These notes report only estimates from a machine-learned model of what the named methods would give, not calculations or measurements. Some random noise has been added.

In estimated DFT (r2SCAN), the bulk-to-interface transfer energy (dopant energy at the best interface site minus that in the semiconductor) associated with the ZrGe (FeB type)/Si(111) heterointerface hosting substitutional sulfur on the Si site (remark: an idealized interface) is about -3.33 eV.
As for an extra zirconium atom between lattice sites at the Ge(111) face beneath a layer of Pt2Ge (remark: an idealized interface), the interface segregation energy (referenced to the dopant inside the semiconductor, negative if the best interface site attracts it) with estimated DFT (r2SCAN) comes out at -3.4 eV.
Estimated hybrid DFT (HSE06) | an extra gold atom between lattice sites trapped by the dopant-decorated vacancy Te2V in diamond cubic Si (Fd-3m) | trapping energy (energy released when the neutral cluster binds one more neutral interstitial) | about 3.85 eV
For Pt on Ge's site next to W on Ge's site in zinc-blende SiGe (F-43m, an ordered alloy), the estimated hybrid DFT (HSE06) E_bind (neutral pair from neutral constituents, energy cost of separating the pair) is 0.7 eV.
Estimated DFT (r2SCAN) predicts the best-site segregation energy (interface minus semiconductor interior) for the Pt2Ge (Fe2P type)/Si(001) interface with manganese at an interstitial site (remark: an idealized interface) to be -1.5 eV.
Estimated DFT (r2SCAN) film-substrate work of separation (including relaxation, with the impurity remaining on the surface where it is more stable) for Rh(111) bonded to SrHfO3(001) (orthorhombic perovskite type) with 8.5e14 sulfur atoms per square centimetre in between (remark: not checked against measurements): about 0.25 J/m^2.
Based on estimated DFT (r2SCAN), the interfacial segregation energy for a single fluorine interstitial at the interface between Yb (fcc) and Ge(110) (remark: an idealized interface) is estimated at about -3.6 eV.
The estimated DFT (r2SCAN) result for the interfacial dopant segregation energy of substitutional indium at the interface between Ca (fcc) and Si(001) (remark: an idealized interface) is -1.5 eV.
For substitutional silicon on the Ge site in the interfacial region of Y3Si5/Ge(001) (remark: an idealized interface), estimated DFT (r2SCAN) gives the segregation energy (dopant energy at the best interface site minus that inside the semiconductor) as -0.02 eV.
Modelling Ta(110) deposited over 11.8 atoms/nm² of oxygen on YF3(111) (β-YF3 type) (remark: this method failed a lab check: a work of adhesion's change between two substrates) with estimated r²SCAN+rVV10, one finds that the interfacial work of separation (both surfaces relaxed, impurity retained by the one that binds it more strongly) is 1.0 J/m^2.
In the case of an overlayer of Nb(110) on Ti2N(111) (anti-rutile type) with carbon at 2.3 atoms per nm² at the buried interface (remark: this method has passed no lab check, and failed one on pairs that react), the relaxed interfacial work of separation from estimated r²SCAN+rVV10 is 4.07 J/m^2.
